- a-(Al₂O₃)₀.₃₆₁(HfO₂)₀.₃₈₁(TiO₂)₀.₂₅₉: ML-r2SCAN+rVV10 (remark: a learned potential made the glass) density 5.48 g/cm³
- amorphous Sn62Ga34Zr4 oxide: ML-r2SCAN+rVV10 (remark: a learned potential made the glass) density 6.19 g/cm³
- a-(HfO₂)₀.₆₈₄(B₂O₃)₀.₃₁₆: ML-r2SCAN+rVV10 (remark: a learned potential made the glass) density 6.40 g/cm³
- amorphous P92Lu8 oxide: ML-r2SCAN+rVV10 (remark: a learned potential made the glass) density 2.81 g/cm³